1L-ZrS3 supported on Ca2N / ML-r2SCAN+rVV10 / work per unit area to rigidly separate the interface: 3.15 J/m2
1L-HfS2 supported on Ca2N / ML-r2SCAN+rVV10 / work per unit area to rigidly separate the interface: 2.13 J/m2
1L-GeSe supported on TiTe2 / ML-r2SCAN+rVV10 / work per unit area to rigidly separate the interface: 0.33 J/m2
1L-WSSe (S side down) supported on HfSiS / ML-r2SCAN+rVV10 / work per unit area to rigidly separate the interface: 0.29 J/m2
1L-GaTe supported on NbC(100) / ML-r2SCAN+rVV10 / work per unit area to rigidly separate the interface: 0.52 J/m2
1L-h-BN supported on VSe2 / ML-r2SCAN+rVV10 / work per unit area to rigidly separate the interface: 0.28 J/m2
monolayer BiOI on Tl(0001) / ML-r2SCAN+rVV10 / work per unit area to rigidly separate the interface: 0.36 J/m2
1L-PdSe2 supported on Nb2CS2 / ML-r2SCAN+rVV10 / work per unit area to rigidly separate the interface: 0.31 J/m2